README: all listed values are machine-learned estimates of what the stated method would give and should not be cited as calculations or measurements. Some random noise has been added.

In the case of a single H atom replacing Mo with an extra Na atom on the monolayer as its nearest neighbour in monolayer MoTe2, the binding energy (neutral pair relative to its separate neutral parts, positive if bound) from ML-predicted HSE06 is 2.0 eV.
Property: relaxed film-substrate work of separation; system: Ta(110) bonded to tetragonal zirconia-type HfO2(001) with a sheet density of 1.2e15 Mg atoms per cm² in between (remark: this method failed a lab check: a work of adhesion's change between two substrates); ML-predicted r2SCAN+rVV10 value: 1.7 J/m2.
ML-predicted HSE06 puts the trapping energy (energy released when the neutral cluster binds one more neutral interstitial) for an extra vanadium atom between lattice sites held at a vacancy decorated with one P on adjacent substitutional sites in silicon at about 3.3 eV.
If you need the pairing energy (isolated neutral defects minus neutral pair, positive if bound) for La2O3 (P-3m1) containing Cl at an interstitial site and Na at an interstitial site as nearest neighbours, ML-predicted HSE06 gives about 3.4 eV.
In ML-predicted r2SCAN, the bulk-to-interface transfer energy (dopant energy at the best interface site minus that in the semiconductor) associated with a single Li interstitial at the interface between Ni2B and Ge(001) (remark: an idealized interface) is -1.0 eV.
For a system consisting of the complex formed when a single Ag interstitial joins a vacancy decorated with one Be on adjacent substitutional sites in Si (remark: all defects neutral), the ML-predicted HSE06 stepwise interstitial binding energy is about 4.4 eV.
The entry for the Ti-on-C substitution and substitutional Br in adjacent positions in the C (Fd-3m) lattice records the ML-predicted HSE06 pair binding energy (energy of the isolated neutral defects minus that of the neutral pair) as 4.6 eV.
At the ML-predicted r2SCAN level, the dopant segregation energy (positive if the dopant prefers the semiconductor interior to every interface site) for the Zn_Si substitutional defect sitting between the Er2Pt (relaxed from COD 1524412) film and the SiGe(110) surface (remark: an idealized interface) is -1.2 eV.
For the relaxed adhesion energy (work per area to split the interface, minimized over which surface keeps the impurity) for the Sn(100)-on-AlF3(01-12) (rhombohedral trifluoride structure) interface carrying 7.3e14 Mn atoms per square centimetre (remark: this method failed a lab check: a work of adhesion's change between two substrates), the ML-predicted r2SCAN+rVV10 value is 0.4 J/m².
System: the first-neighbour pair formed by vanadium at an interstitial site and a single Nb interstitial in quartz-type GeO2; functional: ML-predicted HSE06; association energy (energy released on pairing, with all species neutral): about 1.0 eV.
For the Ag(111)-on-LaAlO3(10-14) (rhombohedral perovskite structure) interface carrying an amount of O equivalent to 0.82 ML (remark: this method failed a lab check: a work of adhesion's change between two substrates), the ML-predicted r2SCAN+rVV10 work of separation is 1.56 J/m2.
For Cr substituting for Si in the first coordination shell of Li substituting for Ge in SiGe, ordered as zinc blende (the real alloy is random), ML-predicted HSE06 gives the pair binding strength (energy by which the neutral pair lies below its separate neutral constituents) as 2.1 eV.
Method: ML-predicted r2SCAN; property: relaxed interfacial work of separation; structure: Ni(111) deposited over 3.4 atoms of S per square nanometre on SrMoO4(001) (scheelite structure) (remark: not checked against measurements); value: 0.2 J/m2.
